Surrogate-model predictions

a tetragonal Zr₂Ni(110)/cubic YNi₂(111) stack was studied in surrogate r2SCAN+rVV10, where its work of separation equals 4.3 J/m².

Within surrogate r2SCAN+rVV10, a tetragonal PbTiO₃(100)/orthorhombic ZnCl₂(010) stack is found to have a work of separation of 0.7 J/m².

TiO₂(101) (rutile type) with a CuZn(110) overlayer was studied in surrogate r2SCAN+rVV10 (remark: this method failed a lab check: a work of adhesion's change between two substrates), where its work of separation equals 0.9 J/m².

Within surrogate r2SCAN+rVV10, an orthorhombic SrCO₃(101)/orthorhombic CdP₂(010) stack is found to have a work of separation of 0.6 J/m².

Within surrogate r2SCAN+rVV10, a hexagonal NbGe₂(101̄0)/cubic KMgH₃(110) stack (remark: this method failed a lab check: work of separation) is found to have a work of separation of 1.4 J/m².

a cubic ThN(110)/trigonal MgCl₂(0001) stack was studied in surrogate r2SCAN+rVV10 (remark: this method failed a lab check: work of separation), where its work of separation equals 0.5 J/m².

Within surrogate r2SCAN+rVV10, Fm-3m Rh(110) on Pnma SrRuO3(100) is found to have a work of separation of 2.6 J/m².

an orthorhombic SrCaSi(001)/monoclinic LaNbO₄(010) stack was studied in surrogate r2SCAN+rVV10, where its work of separation equals 0.7 J/m².

I4/mcm Mo2B(001) on I-4 Zr3Te(110) was studied in surrogate r2SCAN+rVV10, where its work of separation equals 4.5 J/m².

Within surrogate r2SCAN+rVV10, FeB-type ZrSi(210) with a K(110) overlayer (remark: this method has passed no lab check, and failed one on pairs that react) is found to have a work of separation of 0.9 J/m².

Within surrogate r2SCAN+rVV10, a cubic LaNi₂(100)/cubic Rb₂O(100) stack (remark: this method failed a lab check: work of separation) is found to have a work of separation of 1.1 J/m².

Within surrogate r2SCAN+rVV10, Pnma SrNbO3(100) on Cmc21 ZrGeTe4(010) (remark: this method failed a lab check: work of separation) is found to have a work of separation of 1.3 J/m².

Within surrogate r2SCAN+rVV10, P4/nmm LaCuOS(001) on Ibam SiS2(110) is found to have a work of separation of 0.5 J/m².

Within surrogate r2SCAN+rVV10, Fm-3m DyH2(111) on Fdd2 Y3Ge5(010) is found to have a work of separation of 1.5 J/m².

a cubic V(100)/cubic CoSi₂(110) stack was studied in surrogate r2SCAN+rVV10, where its work of separation equals 4 J/m².

Within surrogate r2SCAN+rVV10, a tetragonal Ga₂AsP(001) [zincblende (100)]/TiO₂(112) (I4₁/amd) stack is found to have a work of separation of 0.7 J/m².

Within surrogate r2SCAN+rVV10, P4/mmm SrNb4O6(001) on P63/mmc C(0001) is found to have a work of separation of 0.9 J/m².

Within surrogate r2SCAN+rVV10, P63/mmc Os(0001) on I4/mcm V5Si3(101) is found to have a work of separation of 5.3 J/m².

Within surrogate r2SCAN+rVV10, a cubic ScPdSb(110)/orthorhombic Y₃TaO₇(100) stack is found to have a work of separation of 1.7 J/m².

a tetragonal MoB(001)/rhombohedral RbTbS₂(101̄4) stack was studied in surrogate r2SCAN+rVV10 (remark: this method failed a lab check: work of separation), where its work of separation equals 1 J/m².

Fm-3m DyH2(111) on Pm-3m SrHg(111) was studied in surrogate r2SCAN+rVV10, where its work of separation equals 1.2 J/m².

a cubic Ir(100)/tetragonal Sr₂Nb₅O₉(001) stack was studied in surrogate r2SCAN+rVV10, where its work of separation equals 2.6 J/m².

Pm-3m HoHg(110) on Pm-3m HfIr3(100) was studied in surrogate r2SCAN+rVV10, where its work of separation equals 4 J/m².

Within surrogate r2SCAN+rVV10, a cubic Fe(110)/tetragonal ZrSiO₄(110) stack (remark: this method failed a lab check: work of separation) is found to have a work of separation of 1.2 J/m².